Estimates from a network trained on simulations for known or invented materials (not calculations):

Q: What does ML-r²SCAN with HSE06 band edges give for a La substitutional on Ca in monoclinic CaSiO3 (P21/c) (growth conditions most conducive to defect formation) (remark: further charges may be stable)?
A: The formation energy with Fermi level in mid gap is -0.85 eV.

Task: estimate the ML-HSE06 with spin–orbit coupling result for GaP/Al0.25Ga0.75P on GaAs(001) (remark: this method failed a lab check).
Answer: hole barrier from the first layer into the second 0.15 eV

Q: What does ML-r2SCAN give for AlScCF2 (P3m1) (remark: without LO-TO splitting)?
A: The highest zone-center phonon is 728 cm-1.

Task: estimate the ML-r²SCAN+rVV10 result for amorphous Hf-B-La-O (cation ratio Hf:B:La = 54:34:12) (remark: a learned potential made the glass).
Answer: Young's modulus 108 GPa

Q: What does ML-r2SCAN give for OsZr in contact with amorphous ZrO2 (remark: a learned potential made the glass)?
A: The unrelaxed work of separation is 3.82 J/m².

Task: estimate the ML-r²SCAN+rVV10 result for trigonal WMoSe2S2 (P-3m1).
Answer: bulk modulus 54 GPa

Q: What does ML-r2SCAN give for cubic Sc6Pd7Al16 (Fm-3m)?
A: The mean linear thermal expansion at 300 K is 10.6 ppm/K.

Task: estimate the ML-r2SCAN result for orthorhombic Mn2Co4Ga (Immm).
Answer: bulk modulus 173 GPa

Task: estimate the ML-HSE06 result for hexagonal Li2RhYO4 (P-6m2).
Answer: estimated band gap 3.41 eV

Q: What does ML-r²SCAN+rVV10 give for tetragonal PuOF2 (I-4) (T = 300 K)?
A: The isotopically pure lattice thermal conductivity is 4.0 W/(m K).

Task: estimate the ML-r²SCAN+rVV10 result for 1T-TaS2/GeS monolayer.
Answer: unrelaxed work of separation 0.33 J/m²

Task: estimate the ML model of the study of adsorption in HSE06 (starting from r²SCAN's structures) result for the (001) face of tetragonal MnBaSn (I4/mmm).
Answer: adsorption energy of F by HSE06 -1.49 eV

Task: estimate the ML-r2SCAN result for the (010) face of monoclinic KBi(CO3)2 (C2/c).
Answer: ionization potential 6.47 eV

Task: estimate the ML-r²SCAN+D3 result for amorphous As36Ge18Se29Te17 (remark: a learned potential made the glass).
Answer: formation energy 0.01 eV/atom

Q: What does ML-rev-vdW-DF2 give for the (010) face of orthorhombic SrCuZrS3 (Cmcm)?
A: The surface energy is 0.71 J/m2.

Task: estimate the ML-r2SCAN result for a neutral N vacancy defect in trigonal CaZrTiN3 (P3m1) (N-rich conditions).
Answer: formation energy 3.49 eV